crystal, symmetry, case, functional, remark, charge-state transition level (+1/0) referenced to the VBM [eV]
LiNbFeSi, F-43m, P(Si) defect, ML-r2SCAN with HSE06 band edges, further charges may be stable, 1.3
AgZnAlTe3, Cm, Sr on Ag's site, ML-HSE06, further charges may be stable, 1.5
Ba2MgBiSb, Cmc21, Sn on Bi's site, ML-HSE06, further charges may be stable, 0.0
TaCuPtS3, P212121, interstitial Ta, ML-r2SCAN with HSE06 band edges, further charges may be stable, 1.0
Sb2O5, P212121, V(O) defect, ML-HSE06, further charges may be stable, 2.6
Ag2CdO4, I41/a, Ge(Cd) defect, ML-r2SCAN with HSE06 band edges, further charges may be stable, 1.7
Hf3TiSnO10, I-4m2, V(Hf) defect, ML-HSE06, further charges may be stable, 1.3
NaCd2AlSe4, I-42m, Mg(Na) defect, ML-r2SCAN+rVV10 with HSE06 band edges, further charges may be stable, 2.3
ZnSnP2, I-42d, Sn on P's site, ML-r2SCAN with HSE06 band edges, further charges may be stable, 0.2
SnGe3O6, R3, interstitial O, ML-HSE06, further charges may be stable, 0.4
LaVO4, I41/amd, Cl(O) defect, ML-HSE06, further charges may be stable, 2.9
HgGa4As4Te, P-1, Ga(Hg) defect, ML-HSE06, further charges may be stable, 0.8
Cu2Ga2Se3S, C2, Ni(Cu) defect, ML-r2SCAN with HSE06 band edges, further charges may be stable, 0.6
AlTlNiO4, P4/nbm, H(i) defect, ML-r2SCAN with HSE06 band edges, further charges may be stable, 1.9
Zn4P6ON12, I-43m, Eu on Zn's site, ML-r2SCAN with HSE06 band edges, further charges may be stable, 2.0
Mg2ZnO3, Cmc21, Cl(O) defect, ML-r2SCAN with HSE06 band edges, further charges may be stable, 4.2
In3AlO6, R-3, Sn(In) defect, ML-HSE06, further charges may be stable, 3.3
AgHg2GaS4, I-42m, Sr(Ag) defect, ML-DD-RSH-CAM, further charges may be stable, 1.5
tetragonal chalcocite (Cu2S), -, Li(i) defect, ML-DD-RSH-CAM, further charges may be stable, 1.9
Mg2Cd3Cu2Hg3O10, P21/c, O on Cd's site, ML-HSE06, further charges may be stable, 0.7
K5AuP2, P63/mmc, Se(P) defect, ML-HSE06, further charges may be stable, 1.2
KCuS, Pnma, Ba(K) defect, ML-r2SCAN+rVV10 with HSE06 band edges, further charges may be stable, 2.6
Cu2CdGeTe2Se2, Fmm2, Pr(Cd) defect, ML-r2SCAN+rVV10 with HSE06 band edges, further charges may be stable; 4f levels left out, 0.6
AsAl3S4, Cc, Al(As) defect, ML-HSE06, further charges may be stable, 1.3
BiOCl, P4/nmm, Pb(Bi) defect, ML-r2SCAN+rVV10 with HSE06 band edges, further charges may be stable, 0.8
Hg4BeSe5, I-4, Br on Se's site, ML-r2SCAN+rVV10 with HSE06 band edges, further charges may be stable, 0.6
La2SnS5, Pbam, Cl on S's site, ML-HSE06, further charges may be stable, 0.5
triclinic CaGe2O5, -, Mg(Ca) defect, ML-r2SCAN with HSE06 band edges, further charges may be stable, 0.8
BaBi2B4O10, P21/c, Pr(Bi) defect, ML-r2SCAN with HSE06 band edges, further charges may be stable; 4f levels left out, 0.7
NH4CsF2, Pnma, Ba(Cs) defect, ML-HSE06, further charges may be stable, 7.7
CsNa2BO3, Pmmn, Sn(Na) defect, ML-HSE06, further charges may be stable, 3.9
Sr3CaNb2O9, P-3m1, La(Sr) defect, ML-DD-RSH-CAM, further charges may be stable, 5.0